Rough figures, taken from calculations and perturbed at random

| compound | space group | system | method | remark | result |
|---|---|---|---|---|---|
| 4H-SiC | - | P on Si's site next to interstitial C | approximate HSE06 | - | binding energy (positive if they attract) (P_Si(+1) + C_i(-1) → P_Si–C_i(0)) 1.65 eV |
| Hf0.5Zr0.5O2 in hafnia's polar orthorhombic form, with Hf and Zr in alternate (001) planes | - | vacancy of O next to a vacancy of O | approximate HSE06 | - | transition level above valence band (0/-2) 4.67 eV |
| wurtzite GaN | - | Mn at a site normally held by Ga immediately neighbouring one Sn atom in place of a host Ga atom | approximate HSE06 | - | binding energy (positive if they attract) (Mn_Ga(-1) + Sn_Ga(+1) → Mn_Ga–Sn_Ga(0)) 0.25 eV |
| α-Al2O3 | - | extra, interstitial O atom next to an O atom at an interstitial site | approximate HSE06 | O_i–O_i(-4) may not be converged | transition level above valence band (-2/-4) 4.16 eV |
| Si2N2O | Cmc21 | migration of interstitial Ni, orthorhombic, charge 0 | approximate r2SCAN | - | diffusion barrier (along [0 0 1]) 1.24 eV |
| monoclinic ZrO2 | P21/c | complex of Al substituting for Zr and Sc replacing a Zr atom | approximate HSE06 | the host may rearrange around Al_Zr–Sc_Zr(0) | energy lowering upon pairing, Al_Zr(0) + Sc_Zr(0) → Al_Zr–Sc_Zr(0) 1.24 eV |
| monoclinic HfO2 | P21/c | extra, interstitial H atom beside Al on the Hf site | approximate HSE06 | - | binding energy (positive if they attract) (Fermi level at the conduction band's bottom) -0.02 eV |
| Ru | - | Ru-site Pt with an adjacent Ru vacancy, hcp | approximate r2SCAN | - | kinetic barrier to long-range diffusion (within the (0 0 1) plane) 2.37 eV |
| zinc-blende GaP | - | one Mg atom in place of a host Ga atom next to the Mg-on-Ga substitution | approximate HSE06 | - | -1/-2 level relative to the VBM 0.46 eV |
| beta-Ga2O3 | C2/m | Al_Ga-In_Ga complex | approximate HSE06 | - | binding energy of the pair in charge state 0 0.16 eV |
| beta-Si3N4 | P63/m | Mg at a Si site paired with an O interstitial | approximate HSE06 | Mg_Si–O_i(0) can rearrange into a lower defect; Mg_Si–O_i can rearrange into a lower defect | binding energy with pair and constituents neutral 1.51 eV |
| h-BN | P63/mmc | complex of the N_B substitutional defect and one Mg atom in place of a host B atom at nearest-neighbour separation | approximate HSE06 | Mg_B–N_B(-2) has rearranged away from the named sites; some electrons of Mg_B–N_B(-2) may be the host's own; the host may rearrange around Mg_B–N_B(-2) | -1/-2 ionization level above the VBM 4.96 eV |
| Ag | Fm-3m | H migration by the interstitial mechanism, fcc | approximate r2SCAN | - | migration energy (in all three dimensions) 0.59 eV |
| wurtzite AlN | - | Ga at an Al site paired with a S_N substitution | approximate HSE06 | - | 0/-1 level relative to the VBM 5.24 eV |
| Cu2O | Pn-3m | S atom at an interstitial site carrying total charge 0, cuprite, unpaired electrons: 2 | approximate r2SCAN | - | migration enthalpy (in all three dimensions) 0.77 eV |
| tetragonal tin monoxide | P4/nmm | vanadium interstitial migration, +3 charge state | approximate r2SCAN | The search reached its limit of time before it had tried every likely hop, so a lower path is likelier than usual; r2SCAN's barrier changed by +0.93 eV from the smaller supercell to the larger, so it may not be converged in the cell's size; The lowest form's or the saddle's largest moves, in the smaller cell and then in HSE06, add up to over 0.8 Å, so HSE06's value is less sure | (0 0 1) in-plane migration barrier 1.64 eV |
| zinc-blende AlAs | - | Ru atom at an interstitial site in the 0 charge state, unpaired electrons: 2 | approximate HSE06 | - | hopping barrier for long-range diffusion (in all three dimensions) 1.8 eV |
| quartz-type GeO2 | - | complex of Hf on the Ge site and Si at a Ge site | approximate HSE06 | - | binding energy (positive if they attract) (Hf_Ge(0) + Si_Ge(0) → Hf_Ge–Si_Ge(0)) -0.56 eV |
| bixbyite In2O3 | - | nearest-neighbour configuration of the N-on-O substitution and a single Zn atom replacing In | approximate HSE06 | - | binding energy of the +4 complex 2.64 eV |
| silicon | - | substitutional Al on the Si site in the first coordination shell of a single Au atom replacing Si | approximate HSE06 | - | transition level above valence band (0/-1) 0.59 eV |
| Co | - | N interstitial, hcp | approximate r2SCAN | - | hopping barrier for long-range diffusion (within the (0 0 1) plane) 1.28 eV |
| SiGe, ordered as zinc blende (the real alloy is random) | - | complex of the Sb-on-Si substitution and P substituting for Si at nearest-neighbour separation | approximate HSE06 | at or just beyond a band edge in HSE06 | +1/0 level below the conduction band minimum -0.13 eV |
| hafnon, HfSiO4 | - | O vacancy next to the B_Si substitutional defect | approximate HSE06 | B_Si–v_O(-4) has rearranged away from the named sites; some electrons of B_Si–v_O(-4) may be the host's own; B_Si–v_O(-4) may not be converged | ε(-1/-4) − E_V 6.55 eV |
| zinc-blende BAs | - | S_As + V_As complex carrying total charge 0 | approximate r2SCAN | In r2SCAN the search met a form with two or more host atoms on other elements' sites, 4.0 eV under the path's top; The program warned of excitonic_instability at the lowest form or on the highest hop, so an electronic state may not be the lowest; At the highest saddle the closed shell isn't the lowest electronic state | migration barrier (in all three dimensions) 6.56 eV |